At the ML-r²SCAN level, BiAgCoSe3 (space group P2_12_12_1, no. 19) shows a density-of-states mass of conduction electrons of 1.8 m_0.